# A fitted model's guesses for real and hypothetical materials (not simulated directly)

| formula | symmetry | functional | result |
|---|---|---|---|
| Ba$_{6}$Cr$_{4}$In$_{4}$Mg$_{2}$O$_{5}$S$_{15}$ | P-1 | ML-r2SCAN+rVV10 | pressure coefficient of the band gap dE_g/dP 3 meV/GPa |
| BaLa$_{2}$Sb$_{4}$Ti$_{3}$ | P-4m2 | ML-r2SCAN | optical dielectric constant (imaginary part, 633 nm) 11 |